Neural-network predictions for materials that may not exist

ML-HSE06 + spin-orbit coupling run on Al0.75Ga0.25As/GaAs on GaP(001) (remark: this method failed a lab check) finished: electron barrier from Al₀.₇₅Ga₀.₂₅As into GaAs = 0.3 eV
ML-HSE06 + spin-orbit coupling run on InP₀.₇₅As₀.₂₅/In₀.₉₃₇₅Al₀.₀₆₂₅As₀.₈₇₅Sb₀.₁₂₅ heterojunction, strained to InAs (001) (remark: this method failed a lab check) finished: electron barrier from InAs₀.₂₅P₀.₇₅ into In₀.₉₃₇₅Al₀.₀₆₂₅As₀.₈₇₅Sb₀.₁₂₅ = -0.3 eV
ML-HSE06 + spin-orbit coupling run on Ga₀.₀₆₂₅In₀.₉₃₇₅P/Hg₀.₂₅Zn₀.₇₅S₀.₆₂₅Se₀.₃₇₅ heterojunction, strained to In₀.₂₅Al₀.₇₅As (001) (remark: this method failed a lab check) finished: electron barrier from In₀.₉₃₇₅Ga₀.₀₆₂₅P into Hg₀.₂₅Zn₀.₇₅S₀.₆₂₅Se₀.₃₇₅ = -0.1 eV
ML-HSE06 + spin-orbit coupling run on ZnTe/AlSb₀.₃₇₅As₀.₆₂₅ heterojunction, strained to In₀.₅Al₀.₅As (001) (remark: this method failed a lab check) finished: electron barrier from ZnTe into AlAs₀.₆₂₅Sb₀.₃₇₅ = -0.5 eV
ML-HSE06 + spin-orbit coupling run on Al₀.₁₂₅In₀.₈₇₅P/Zn₀.₁₈₇₅Mg₀.₈₁₂₅S₀.₇₅Se₀.₂₅ heterojunction, strained to InP (001) (remark: this method failed a lab check) finished: electron barrier from In₀.₈₇₅Al₀.₁₂₅P into Zn₀.₁₈₇₅Mg₀.₈₁₂₅S₀.₇₅Se₀.₂₅ = 0.6 eV
ML-HSE06 + spin-orbit coupling run on Mg₀.₆₂₅Cd₀.₃₇₅Se/MgS heterojunction, strained to GaAs (110) (remark: this method failed a lab check) finished: electron barrier from Cd₀.₃₇₅Mg₀.₆₂₅Se into MgS = 0.7 eV
ML-HSE06 + spin-orbit coupling run on InP₀.₆₂₅As₀.₃₇₅/AlSb heterojunction, strained to GaAs₀.₂₅Sb₀.₇₅ (001) (remark: this method failed a lab check) finished: electron barrier from InAs₀.₃₇₅P₀.₆₂₅ into AlSb = 0.9 eV
ML-HSE06 + spin-orbit coupling run on Mg0.1875Zn0.8125O/In0.25Al0.75N on Cd0.125Zn0.875O(0001) (remark: this method failed a lab check) finished: electron barrier from Mg₀.₁₈₇₅Zn₀.₈₁₂₅O into In₀.₂₅Al₀.₇₅N = 0.2 eV
ML-HSE06 + spin-orbit coupling run on In0.5Ga0.5P/In0.3125Al0.6875As0.8125P0.1875 on GaAs(001) (remark: this method failed a lab check) finished: electron barrier from In₀.₅Ga₀.₅P into In₀.₃₁₂₅Al₀.₆₈₇₅As₀.₈₁₂₅P₀.₁₈₇₅ = 0.0 eV
ML-HSE06 + spin-orbit coupling run on In₀.₂₅Al₀.₁₈₇₅Ga₀.₅₆₂₅P/Al₀.₉₃₇₅In₀.₀₆₂₅P heterojunction, strained to In₀.₁₈₇₅Ga₀.₈₁₂₅P (001) (remark: this method failed a lab check) finished: electron barrier from In₀.₂₅Al₀.₁₈₇₅Ga₀.₅₆₂₅P into In₀.₀₆₂₅Al₀.₉₃₇₅P = -0.5 eV
ML-HSE06 + spin-orbit coupling run on Ga₀.₂₅In₀.₇₅As/AlAs heterojunction, strained to In₀.₅Al₀.₅As (001) (remark: this method failed a lab check) finished: electron barrier from In₀.₇₅Ga₀.₂₅As into AlAs = 0.7 eV
ML-HSE06 + spin-orbit coupling run on AlSb₀.₃₁₂₅As₀.₆₈₇₅/InSb heterojunction, strained to In₀.₇₅Al₀.₂₅Sb (001) (remark: this method failed a lab check) finished: electron barrier from AlAs₀.₆₈₇₅Sb₀.₃₁₂₅ into InSb = 0.0 eV
ML-HSE06 + spin-orbit coupling run on In₀.₃₁₂₅Ga₀.₆₈₇₅As₀.₇₅Sb₀.₂₅/Ga₀.₅In₀.₅As heterojunction, strained to InP (001) (remark: this method failed a lab check) finished: electron barrier from In₀.₃₁₂₅Ga₀.₆₈₇₅As₀.₇₅Sb₀.₂₅ into In₀.₅Ga₀.₅As = -0.1 eV
ML-HSE06 + spin-orbit coupling run on Sn₀.₁₂₅Ge₀.₈₇₅/Si₀.₆₂₅Ge₀.₂₅Sn₀.₁₂₅ heterojunction, strained to GaAs (110) (remark: this method failed a lab check) finished: electron barrier from Ge₀.₈₇₅Sn₀.₁₂₅ into Si₀.₆₂₅Ge₀.₂₅Sn₀.₁₂₅ = 0.0 eV
ML-HSE06 + spin-orbit coupling run on Ga₀.₈₇₅Al₀.₁₂₅Sb/In₀.₈₁₂₅Ga₀.₁₈₇₅As₀.₈₇₅Sb₀.₁₂₅ heterojunction, strained to InP (001) (remark: this method failed a lab check) finished: electron barrier from Al₀.₁₂₅Ga₀.₈₇₅Sb into In₀.₈₁₂₅Ga₀.₁₈₇₅As₀.₈₇₅Sb₀.₁₂₅ = -1.0 eV
ML-HSE06 + spin-orbit coupling run on In₀.₆₈₇₅Al₀.₂₅Ga₀.₀₆₂₅As₀.₅₆₂₅P₀.₄₃₇₅/Zn₀.₅Mg₀.₅S₀.₈₇₅Se₀.₁₂₅ heterojunction, strained to GaAs (001) (remark: this method failed a lab check) finished: electron barrier from In₀.₆₈₇₅Al₀.₂₅Ga₀.₀₆₂₅As₀.₅₆₂₅P₀.₄₃₇₅ into Zn₀.₅Mg₀.₅S₀.₈₇₅Se₀.₁₂₅ = 0.4 eV
ML-HSE06 + spin-orbit coupling run on Al0.9375Ga0.0625As/Zn0.875Mg0.125Se on GaAs(001) (remark: this method failed a lab check) finished: electron barrier from Al₀.₉₃₇₅Ga₀.₀₆₂₅As into Zn₀.₈₇₅Mg₀.₁₂₅Se = -0.2 eV
ML-HSE06 + spin-orbit coupling run on In₀.₂₅Al₀.₃₁₂₅Ga₀.₄₃₇₅N/Al₀.₉₃₇₅In₀.₀₆₂₅N heterojunction, strained to GaN (0001) (remark: this method failed a lab check) finished: electron barrier from In₀.₂₅Al₀.₃₁₂₅Ga₀.₄₃₇₅N into In₀.₀₆₂₅Al₀.₉₃₇₅N = 1.3 eV
ML-HSE06 + spin-orbit coupling run on AlAs/Al0.5625Ga0.4375As0.9375Sb0.0625 on InP(001) (remark: this method failed a lab check) finished: electron barrier from AlAs into Al₀.₅₆₂₅Ga₀.₄₃₇₅As₀.₉₃₇₅Sb₀.₀₆₂₅ = 0.1 eV
ML-HSE06 + spin-orbit coupling run on Ga₀.₅In₀.₅As/Al₀.₂₅In₀.₇₅As heterojunction, strained to GaAs₀.₁₈₇₅Sb₀.₈₁₂₅ (001) (remark: this method failed a lab check) finished: electron barrier from In₀.₅Ga₀.₅As into In₀.₇₅Al₀.₂₅As = 0.2 eV
ML-HSE06 + spin-orbit coupling run on Ga₀.₁₈₇₅In₀.₈₁₂₅As/In₀.₄₃₇₅Ga₀.₅₆₂₅As₀.₆₈₇₅Sb₀.₃₁₂₅ heterojunction, strained to InAs (001) (remark: this method failed a lab check) finished: electron barrier from In₀.₈₁₂₅Ga₀.₁₈₇₅As into In₀.₄₃₇₅Ga₀.₅₆₂₅As₀.₆₈₇₅Sb₀.₃₁₂₅ = 0.2 eV
ML-HSE06 + spin-orbit coupling run on Zn₀.₇₅Cd₀.₂₅S₀.₀₆₂₅Te₀.₉₃₇₅/Zn₀.₃₇₅Cd₀.₅₆₂₅Mg₀.₀₆₂₅Se heterojunction, strained to MgS₀.₅Te₀.₅ (110) (remark: this method failed a lab check) finished: electron barrier from Zn₀.₇₅Cd₀.₂₅S₀.₀₆₂₅Te₀.₉₃₇₅ into Zn₀.₃₇₅Cd₀.₅₆₂₅Mg₀.₀₆₂₅Se = -1.0 eV
ML-HSE06 + spin-orbit coupling run on Ge₀.₁₅₆₂₅Si₀.₈₄₃₇₅/Sn₀.₀₆₂₅Si₀.₉₃₇₅ heterojunction, strained to Si (001) (remark: this method failed a lab check) finished: electron barrier from Si₀.₈₄₃₇₅Ge₀.₁₅₆₂₅ into Si₀.₉₃₇₅Sn₀.₀₆₂₅ = -0.1 eV
ML-HSE06 + spin-orbit coupling run on Al₀.₆₈₇₅In₀.₃₁₂₅As/Ge₀.₉₃₇₅Si₀.₀₆₂₅ heterojunction, strained to GaAs (110) (remark: this method failed a lab check) finished: electron barrier from In₀.₃₁₂₅Al₀.₆₈₇₅As into Si₀.₀₆₂₅Ge₀.₉₃₇₅ = -0.1 eV
ML-HSE06 + spin-orbit coupling run on Ge/In₀.₄₃₇₅Al₀.₄₃₇₅Ga₀.₁₂₅As₀.₈₁₂₅Sb₀.₁₈₇₅ heterojunction, strained to ZnSe (001) (remark: this method failed a lab check) finished: electron barrier from Ge into In₀.₄₃₇₅Al₀.₄₃₇₅Ga₀.₁₂₅As₀.₈₁₂₅Sb₀.₁₈₇₅ = 0.0 eV
ML-HSE06 + spin-orbit coupling run on In0.25Ga0.75P/In0.375Ga0.625P on Al0.75Ga0.25P(001) (remark: this method failed a lab check) finished: electron barrier from In₀.₂₅Ga₀.₇₅P into In₀.₃₇₅Ga₀.₆₂₅P = 0.0 eV
ML-HSE06 + spin-orbit coupling run on In₀.₁₂₅Ga₀.₈₇₅As₀.₆₈₇₅P₀.₃₁₂₅/Ga₀.₆₈₇₅In₀.₃₁₂₅As heterojunction, strained to GaAs (110) (remark: this method failed a lab check) finished: electron barrier from In₀.₁₂₅Ga₀.₈₇₅As₀.₆₈₇₅P₀.₃₁₂₅ into In₀.₃₁₂₅Ga₀.₆₈₇₅As = -0.3 eV
ML-HSE06 + spin-orbit coupling run on CdS0.9375Se0.0625/GaAs on GaAs(001) (remark: this method failed a lab check) finished: electron barrier from CdS₀.₉₃₇₅Se₀.₀₆₂₅ into GaAs = 0.6 eV
ML-HSE06 + spin-orbit coupling run on MgSe/AlAs0.125Sb0.875 on GaSb(001) (remark: this method failed a lab check) finished: electron barrier from MgSe into AlAs₀.₁₂₅Sb₀.₈₇₅ = 0.3 eV
ML-HSE06 + spin-orbit coupling run on In₀.₅Al₀.₅As₀.₈₇₅Sb₀.₁₂₅/CdSe₀.₈₇₅S₀.₁₂₅ heterojunction, strained to GaSb (110) (remark: this method failed a lab check) finished: electron barrier from In₀.₅Al₀.₅As₀.₈₇₅Sb₀.₁₂₅ into CdS₀.₁₂₅Se₀.₈₇₅ = -0.2 eV
ML-HSE06 + spin-orbit coupling run on InAs/GaAs heterojunction, strained to In₀.₃₁₂₅Al₀.₂₅Ga₀.₄₃₇₅As (110) (remark: this method failed a lab check) finished: electron barrier from InAs into GaAs = 0.3 eV
ML-HSE06 + spin-orbit coupling run on Cd₀.₄₃₇₅Zn₀.₅₆₂₅Se/AlSb₀.₁₈₇₅As₀.₈₁₂₅ heterojunction, strained to GaP (001) (remark: this method failed a lab check) finished: electron barrier from Zn₀.₅₆₂₅Cd₀.₄₃₇₅Se into AlAs₀.₈₁₂₅Sb₀.₁₈₇₅ = 0.1 eV